- (103)-oriented Sr2Pm3Co10Si10 surface (I4/mmm, No. 139): ML-r2SCAN work function 3.65 eV
- Pm-3m TiRu(110) on P4/nmm BaHI(001): ML-r²SCAN+rVV10 with HSE06 band edges (remark: this method failed a lab check) electron barrier 0.94 eV